These calculated values have been blurred a little, so none is exact.

The approximate r²SCAN+rVV10 with HSE06 band edges value of the VBO (GaN relative to BaTiO<sub>3</sub>) for the cubic GaN(110)/rhombohedral BaTiO<sub>3</sub>(11-20) interface is about 1.81 eV.
Based on approximate r²SCAN+rVV10 with HSE06 band edges, the VBO (BeO relative to AlN) for the BeO(10-10)/AlN(10-10) interface is estimated at -1.8 eV.
Question: For P-4m2 AlGaAs2(100) [zincblende (110)] on Fm-3m HoN(100) (remark: 4f levels left out), what is the VBO (AlGaAs<sub>2</sub> relative to HoN) in approximate r²SCAN+rVV10 with HSE06 band edges? Answer: 0.24 eV.
Note on the t-HfO<sub>2</sub>(001)/SnF<sub>4</sub>(001) interface: VBO (HfO<sub>2</sub> relative to SnF<sub>4</sub>) with approximate r²SCAN+rVV10 with HSE06 band edges is 1.67 eV.
Approximate r²SCAN+rVV10 with HSE06 band edges | the orthorhombic perovskite BaTiO<sub>3</sub>(100)/SiC(110) [F-43m] interface | VBO (BaTiO<sub>3</sub> relative to SiC) | about -1.66 eV
Within the approximate r²SCAN+rVV10 with HSE06 band edges approximation, the VBO (ThOS relative to CdZnTe<sub>2</sub>) for P4/nmm ThOS(001) on P-4m2 CdZnTe2(001) [zincblende (100)] takes the value -1.62 eV.
In the case of the BAs(110)/PtAs<sub>2</sub>(110) interface, the VBO (BAs relative to PtAs<sub>2</sub>) from approximate r²SCAN+rVV10 with HSE06 band edges is about 0.01 eV.
